Wherever a method is named below, the value is a machine-learned estimate of what it would give, not a calculation or measurement. Some random noise has been added.

This section concerns zinc-blende GaP containing Pd occupying one Ga site and an extra Pt atom between lattice sites as nearest neighbours, whose binding energy (drop in energy from two distant neutral defects to one neutral pair) in estimated HSE06 is 1.06 eV.
The neutral-state binding energy that estimated HSE06 assigns to Ga substituting for Ti in the first coordination shell of Ni substituting for Ti in TiO2 (I41/amd) is 0.57 eV.
With the estimated HSE06 functional, the pairwise binding energy for the nearest-neighbour pair of Ga on the Sc sublattice and a single N interstitial in bixbyite Sc2O3 (remark: all defects neutral) works out to about 1.05 eV.
If you need the pair binding energy (energy of the isolated neutral defects minus that of the neutral pair) for a pair of adjacent defects in zinc-blende ZnS comprising H at an interstitial site and the Cr_Zn substitutional defect, estimated HSE06 gives about 2.0 eV.
If you need the neutral-state binding energy for zircon, ZrSiO4 containing a vacancy left by a missing Si atom and Ru occupying one Zr site as nearest neighbours, estimated HSE06 gives about 3.27 eV.
System: a pair of adjacent defects in SrTiO3 comprising an empty Sr lattice site and a single H atom replacing O; functional: estimated HSE06; neutral-pair binding energy: 0.7 eV.
The predicted binding energy for O substituting for As and the Hf_i defect in adjacent positions in the BAs (F-43m) lattice (remark: all defects neutral), using estimated HSE06, is 3.5 eV.
